Estimated by a model fitted to DFT

With ML-HSE06, we obtain for a P dopant on an O site paired with a Na dopant on a Sn site (P_O–Na_Sn) in α-SnO (remark: shallow levels aren't counted) a (1+/0) donor level above the valence band of 0.3 eV.
Calculations on Ca on Sn's site next to interstitial F in rutile SnO2 (space group P42/mnm) with ML-estimated HSE06 (remark: shallow levels aren't counted) yield a (1+/0) donor level above the valence band of 0.37 eV.
Calculations on Fe on Al's site next to Si on Al's site in α-Al2O3 (space group R-3c) with ML-estimated HSE06 (remark: shallow levels aren't counted) yield an acceptor ionization energy (0/1−) of 6.98 eV.
Calculations on an interstitial Cl atom paired with a Mn dopant on a Cd site (Clᵢ–Mn_Cd) in cadmium telluride CdTe with ML-predicted HSE06 (remark: shallow levels aren't counted) yield a (1+/0) donor level above the valence band of 0.49 eV.
Calculations on a vacancy on the N sublattice paired with a Sr dopant on a Si site (V_N–Sr_Si) in β-Si₃N₄ with surrogate HSE06 (remark: shallow levels aren't counted) yield a (3+/2+) triple donor level above the valence band of 0.14 eV.
With estimated HSE06, we obtain for an interstitial Be atom paired with an Al dopant on a Si site (Beᵢ–Al_Si) in alpha-quartz SiO₂ (remark: shallow levels aren't counted) a (1+/1−) transition level above the valence band of 6.19 eV.
With ML-HSE06, we obtain for an interstitial Cr atom paired with a vacancy on the O sublattice (Crᵢ–V_O) in magnesium oxide MgO (remark: shallow levels aren't counted) a (3+/2+) triple donor level above the valence band of 2.29 eV.
Calculations on a Cd dopant on a Hf site paired with a B dopant on a Hf site (Cd_Hf–B_Hf) in baddeleyite-type HfO₂ with surrogate HSE06 (remark: shallow levels aren't counted) yield a (2+/1+) double donor level above the valence band of 0.12 eV.
With ML-predicted HSE06, we obtain for an interstitial Cu atom paired with a P dopant on a N site (Cuᵢ–P_N) in hexagonal BN (remark: shallow levels aren't counted) an acceptor ionization energy (0/1−) of 3.99 eV.
With estimated HSE06, we obtain for an interstitial Cr atom paired with an Al dopant on a Si site (Crᵢ–Al_Si) in 4H-SiC (space group No. 186) (remark: shallow levels aren't counted) an acceptor ionization energy (0/1−) of 3.02 eV.
Calculations on an interstitial Mn atom paired with an interstitial H atom (Mnᵢ–Hᵢ) in Ge with ML-estimated HSE06 (remark: shallow levels aren't counted) yield a (1+/0) donor level above the valence band of 0.28 eV.
With ML-estimated HSE06, we obtain for an interstitial O atom paired with an interstitial Mn atom (Oᵢ–Mnᵢ) in diamond (C) (remark: shallow levels aren't counted) a (1+/0) donor level above the valence band of 2.94 eV.
With ML-predicted HSE06, we obtain for an interstitial F atom paired with an interstitial Co atom (Fᵢ–Coᵢ) in zinc-blende Si₀.₅Ge₀.₅ (an ordered alloy) (remark: shallow levels aren't counted) a (2+/0) transition level above the valence band of 0.05 eV.
With ML-predicted HSE06, we obtain for a S dopant on a P site paired with a Nb dopant on a Ga site (S_P–Nb_Ga) in gallium phosphide GaP (remark: shallow levels aren't counted) a (2+/1+) double donor level above the valence band of 0.47 eV.
With estimated HSE06, we obtain for F on As's site next to W on B's site in cubic BAs (space group F-43m) (remark: shallow levels aren't counted) a (2+/1+) double donor level above the valence band of 0.11 eV.
With estimated HSE06, we obtain for an interstitial N atom paired with a Lu dopant on a Ce site (Nᵢ–Lu_Ce) in fluorite CeO₂ (remark: shallow levels aren't counted) a (2+/1+) double donor level above the valence band of 1.39 eV.